Estimated by a model fitted to DFT

According to ML-HSE06, the first-neighbour pair formed by a single Be atom replacing Ga and a single Cu interstitial in β-Ga2O3 [C2/m] has a binding energy for all-neutral constituents of 4.09 eV. At the surrogate HSE06 level, a nearest-neighbor pair of titanium in place of one aluminum atom and substitutional iron on the aluminum sublattice in wurtzite AlN shows a neutral complex dissociation energy of 1.01 eV. At the ML-HSE06 level, the nearest-neighbour configuration of interstitial H and the Sn-on-Hf substitution in ferroelectric orthorhombic HfO2 shows a Fermi-level-dependent binding energy at mid-gap of 0.15 eV. At the surrogate HSE06 level, the 1NN complex of substitutional C on the O site with Na occupying one Zr site in monoclinic ZrO2 shows an energy released by the reaction C_O(+6) + Na_Zr(-1) → C_O–Na_Zr(+5) of 3.06 eV. At the surrogate HSE06 level, a complex of a C vacancy and an extra, interstitial F atom in 3C-SiC shows a binding energy (positive if they attract) (v_C(+2) + F_i(-1) → v_C–F_i(+1)) of 2.59 eV. At the ML-estimated HSE06 level, substitutional Ta on the Ga sublattice next to interstitial N in wurtzite GaN shows a pair binding energy at total charge -1 of 1.69 eV. At the ML-estimated HSE06 level, a complex of substitutional Ag on the Si site and one S atom in place of a host Si atom at nearest-neighbour separation in diamond cubic Si [Fd-3m] shows a binding energy for E_F pinned at the conduction band's bottom of 2.25 eV.